- FeB4 on AlGaN2(10-10): ML-r²SCAN interface energy 2.22 J/m²
- LaSi contact to Ge (110): ML-r²SCAN interface energy -0.41 J/m²
- TaCr2 contact to Si (001), with Ga segregated at the interface: ML-r²SCAN interface energy 0.90 J/m²
- Ni2P on GaN(0001): ML-r²SCAN interface energy 1.31 J/m²